Rough figures, taken from calculations and perturbed at random

- monoclinic HfO2, migration of the H interstitial, q = -1: approximate HSE06 hybrid DFT (remark: The r2SCAN search in the smaller supercell gave a path whose top lies 0.5 eV above this path's highest saddle in that same cell) ΔEm for migration in the (1 0 0) plane 1.32 eV